Estimates from a network trained on simulations for materials that may not exist:

| Formula | Method | Remark | Work of separation per unit area [J/m2] |
|---|---|---|---|
| I4/mmm In(101)/I-42d CuGaS2(101) | ML-r2SCAN+rVV10 | this method failed a lab check | 0.78 |
| Pnma Ca2Ge(100) on P-1 In4Sn3O12(001) | ML-r2SCAN+rVV10 | this method failed a lab check | 2.63 |
| Fm-3m SrCl2(111)/P2/c ZnWO4(010) | ML-r2SCAN+rVV10 | this method failed a lab check | 0.41 |
| P-31m Ta2N(10-10)/I4/mmm Ba2PbO4(001) | ML-r2SCAN+rVV10 | this method failed a lab check | 3.22 |
| R-3m GeSb2Te4(0001)/Fm-3m Cu(111) | ML-r2SCAN+rVV10 | this method failed a lab check | 1.16 |
| P4_2/mbc PdSe(110)/F-43m SiC(100) | ML-r2SCAN+rVV10 | this method failed a lab check | 2.82 |
| Pm-3m SrHg(100)/Fm-3m Ag(110) | ML-r2SCAN+rVV10 | this method failed a lab check | 1.78 |
| Pmmn Cu3Al(100) on I41/amd TiO2(112) | ML-r2SCAN+rVV10 | this method failed a lab check | 0.99 |
| R-3m MgB9N(0001)/Fd-3m Si(100) | ML-r2SCAN+rVV10 | this method failed a lab check | 2.56 |
| Pnma Ni2Si(100)/Pnma SrH2(100) | ML-r2SCAN+rVV10 | this method failed a lab check | 2.18 |
| Fm-3m HoTe(100)/Fm-3m Ni(111), lattice match 2 | ML-r2SCAN+rVV10 | this method failed a lab check | 2.19 |
| F-43m ZnS(111)A/P2/c GdTaO4(010), lattice match 2 | ML-r2SCAN+rVV10 | this method failed a lab check | 0.77 |
| P6_3/mmc Zn(0001)/Ia-3 Lu2O3(110) | ML-r2SCAN+rVV10 | this method failed a lab check | 0.98 |
| Pm-3m RbCaF3(100) on Pm-3m SrTiO3(100), fit 3 | ML-r2SCAN+rVV10 | this method failed a lab check | 1.56 |
| C2/m TaAs2(20-1)/P6_3/mmc Er(10-10) | ML-r2SCAN+rVV10 | this method failed a lab check | 3.40 |
| P6_3/mmc Al5C3N(0001)/F-43m InAs(110), lattice match 2 | ML-r2SCAN+rVV10 | this method failed a lab check | 0.41 |
| Pm-3m LaPd3(111)/P6_3/mmc Ti2AlN(0001) | ML-r2SCAN+rVV10 | this method failed a lab check | 3.77 |
| Fm-3m Ar(100)/Cmc2_1 Ag2GeS3(110) | ML-r2SCAN+rVV10 | this method failed a lab check | 0.12 |
| Pa-3 PtP2(110)/P-3m1 BaMg2Bi2(10-11) | ML-r2SCAN+rVV10 | this method failed a lab check | 1.01 |
| P4_2/mbc PdSe(110)/Cmce LaOS(111), lattice match 2 | ML-r2SCAN+rVV10 | this method failed a lab check | 0.74 |
| I4_1md NbP(001)/Fm-3m Cu(111), lattice match 2 | ML-r2SCAN+rVV10 | this method failed a lab check | 3.76 |
| Pm-3m MgAu(111)/P4/mmm PdHg(111) | ML-r2SCAN+rVV10 | this method failed a lab check | 2.22 |
| I4/mmm MoSi2(110)/I4/mmm Bi2O2Se(103) | ML-r2SCAN+rVV10 | this method failed a lab check | 1.48 |
| P4/mmm BaNb4O6(001)/Pnma Pd3B(110) | ML-r2SCAN+rVV10 | this method failed a lab check | 1.74 |